A fitted model's guesses for real and hypothetical materials:

Compound & Theory & Remark & Conduction-band offset ΔE$_c$ (Mg$_{0.8}$Nb$_{0.2}$O$_{1.11}$N$_{0.12}$ relative to 4H-SiC) [eV] \\
\hline
amorphous Mg$_{0.8}$Nb$_{0.2}$O$_{1.11}$N$_{0.12}$/4H-SiC heterojunction & ML-r²SCAN with hybrid band edges & a learned potential made the glass; this method failed a lab check & -0.2 \\